Machine-learning estimates, not calculations

{"compound": "hexagonal GaN", "system": "Liᵢ–Feᵢ", "method": "estimated HSE06", "E_bind for neutral pair from neutral constituents (positive = bound) [eV]": 0.25}
{"compound": "cubic BAs", "space_group": "#216", "system": "In_B–Fe_B", "method": "surrogate HSE06", "E_bind for Fe_B (q = -1) + In_B (q = 0) → (Fe_B–In_B) (q = -1) (positive = bound) [eV]": 0.03}
{"compound": "BN", "space_group": "#216", "system": "V_B–Zr_B", "method": "ML-HSE06", "E_bind for Zr_B (q = +1) + V_B (q = -2) → (Zr_B–V_B) (q = -1) (positive = bound) [eV]": 3.43}
{"compound": "bixbyite In₂O₃", "system": "Hᵢ–Be_In", "method": "surrogate HSE06", "E_bind for Be_In (q = -1) + Hᵢ (q = +1) → (Be_In–Hᵢ) (q = 0) (positive = bound) [eV]": 1.11}
{"compound": "Si-I", "system": "complex of the vanadium interstitial and a Pd substitutional", "method": "ML-estimated HSE06", "E_bind for Pd_Si (q = -1) + vanadiumᵢ (q = 0) → (Pd_Si–vanadiumᵢ) (q = -1) (positive = bound) [eV]": 1.51}
{"compound": "HfZrO4", "space_group": "Pc", "system": "Sr on Hf's site next to Te on O's site, an ordered alloy", "method": "ML-predicted HSE06", "E_bind for Sr_Hf (q = 0) + Te_O (q = +4) → (Sr_Hf–Te_O) (q = +4) (positive = bound) [eV]": 2.96}
{"compound": "diamond (C)", "system": "Te_C–B_C", "method": "estimated HSE06", "E_bind for B_C (q = -1) + Te_C (q = +2) → (B_C–Te_C) (q = +1) (positive = bound) [eV]": 2.92}
{"compound": "2H-MoS₂", "system": "Re_Mo–Nb_Mo", "method": "ML-predicted HSE06", "E_bind for neutral pair from neutral constituents (positive = bound) [eV]": 1.35}
{"compound": "rutile GeO2", "space_group": "P42/mnm", "system": "As on Ge's site next to W on Ge's site", "method": "estimated HSE06", "E_bind for As_Ge (q = +1) + W_Ge (q = 0) + e⁻ → (As_Ge–W_Ge) (q = 0) (positive = bound) [eV]": 0.75}
{"compound": "CuAu-type InGaAs₂", "system": "Sr_In–Be_Ga, ordered mixed crystal", "method": "ML-estimated HSE06", "E_bind for n-type limit, E_F = E_c (positive = bound) [eV]": -0.19}
{"compound": "beta-Si3N4", "space_group": "P63/m", "system": "Mg on Si's site next to Sn on Si's site", "method": "ML-predicted HSE06", "E_bind for n-type limit, E_F = E_c (positive = bound) [eV]": -1.43}
{"compound": "baddeleyite (ZrO₂)", "system": "Na_Zr–Mo_Zr", "method": "ML-HSE06", "E_bind for Mo_Zr (q = -1) + Na_Zr (q = -3) → (Mo_Zr–Na_Zr) (q = -4) (positive = bound) [eV]": -0.46}